According to ML-r²SCAN shifted to the HSE06 gap, RuGa2BiO8 in Pnma, no. 62 has a Abbe number of 5.99.
According to ML-r²SCAN+rVV10 shifted to the HSE06 gap, Ba3MgBr2I6 in C2/m has a Abbe number of 25.4.
According to ML-r²SCAN shifted to the HSE06 gap, CuLi2Cl4 in C2/m, no. 12 has a Abbe number of 16.5.
According to ML-r²SCAN shifted to the HSE06 gap, K2CaSnF8 in I-4 has a Abbe number of 90.